{"compound": "amorphous lanthanum aluminum tantalum oxide (Al/(La+Al+Ta) = 0.28, Ta/(La+Al+Ta) = 0.04)", "method": "ML-r²SCAN+rVV10", "remark": "a learned potential made the glass", "average cation CN": 6.00}
{"compound": "amorphous titanium bismuth oxide (Bi/(Ti+Bi) = 0.48)", "method": "ML-r²SCAN+rVV10", "remark": "a learned potential made the glass", "average cation CN": 5.65}
{"compound": "amorphous titanium zirconium niobium oxide (Zr/(Ti+Zr+Nb) = 0.42, Nb/(Ti+Zr+Nb) = 0.14)", "method": "ML-r²SCAN+rVV10", "remark": "a learned potential made the glass", "average cation CN": 6.10}
{"compound": "amorphous Ti74Zr26 oxide", "method": "ML-r²SCAN+rVV10", "remark": "a learned potential made the glass", "average cation CN": 5.95}
{"compound": "amorphous La60Bi40 oxide", "method": "ML-r²SCAN+rVV10", "remark": "a learned potential made the glass", "average cation CN": 5.61}
{"compound": "a-YCaON (29.4 at.% Y, 19.6 at.% Ca, 25.5 at.% O and 25.5 at.% N)", "method": "ML-r²SCAN+rVV10", "remark": "a learned potential made the glass", "average cation CN": 5.10}
{"compound": "amorphous tantalum hafnium zinc barium oxide (Hf/(Ta+Hf+Zn+Ba) = 0.1, Zn/(Ta+Hf+Zn+Ba) = 0.09, Ba/(Ta+Hf+Zn+Ba) = 0.05)", "method": "ML-r²SCAN+rVV10", "remark": "a learned potential made the glass", "average cation CN": 5.81}
{"compound": "amorphous germanium gallium tin oxide (Ga/(Ge+Ga+Sn) = 0.25, Sn/(Ge+Ga+Sn) = 0.17)", "method": "ML-r²SCAN+rVV10", "remark": "a learned potential made the glass", "average cation CN": 4.61}
{"compound": "amorphous silicon sodium lanthanum oxide (Na/(Si+Na+La) = 0.23, La/(Si+Na+La) = 0.07)", "method": "ML-r²SCAN+rVV10", "remark": "a learned potential made the glass", "average cation CN": 4.44}
{"compound": "amorphous Si62B35Al3 oxynitride with 12% N", "method": "ML-r²SCAN+rVV10", "remark": "a learned potential made the glass", "average cation CN": 3.61}
{"compound": "amorphous Zr89B11 oxynitride with 46% N", "method": "ML-r²SCAN+rVV10", "remark": "a learned potential made the glass", "average cation CN": 5.77}
{"compound": "amorphous silicon lanthanum germanium boron oxide (La/(Si+La+Ge+B) = 0.22, Ge/(Si+La+Ge+B) = 0.14, B/(Si+La+Ge+B) = 0.09)", "method": "ML-r²SCAN+rVV10", "remark": "a learned potential made the glass", "average cation CN": 4.58}